These notes report only estimates from a machine-learned model of what the named methods would give, not calculations or measurements. Some random noise has been added.

The surrogate r²SCAN number for the interface segregation energy (lowest-energy interface site minus semiconductor bulk site) of one Zn atom in place of a host Si atom located at the Si(111)/YGe boundary (remark: an idealized interface) is -1.9 eV.
Turning to one Cr atom in an interstitial position located at the Ge(111)/Rh2Ge boundary (remark: an idealized interface), the surrogate r²SCAN bulk-to-interface segregation energy amounts to -2.5 eV.
Going by surrogate r²SCAN, the interface segregation energy (lowest-energy interface site minus semiconductor bulk site) for an interstitial Ti atom at the junction of amorphous La0.8Si0.2O1.6 and Si(001) (remark: an idealized interface; a learned potential made the glass) should be 0.6 eV.
In the surrogate r²SCAN description of amorphous Ga0.7La0.3O1.5 on Si(001) with a single B atom replacing Si at the interface (remark: an idealized interface; a learned potential made the glass), the segregation energy (negative when the best interface site is more stable than a site inside the semiconductor) is -0.43 eV.
The value we adopt for the surrogate r²SCAN work of separation after relaxation of the Pd(111)-on-wurtzite-structured ZnO(10-10) interface carrying 7.0 atoms/nm² of S (remark: not checked against measurements) is about 0.3 J/m2.
The surrogate r²SCAN number for the interfacial segregation energy of an interface between Co and Ge(110) containing Zn at an interstitial site (remark: an idealized interface) is about -2.7 eV.
With surrogate HSE, the E_bind (neutral pair from neutral constituents, energy cost of separating the pair) for a Crᵢ-Ru_Ga pair in zinc-blende gallium phosphide is about 1.65 eV.
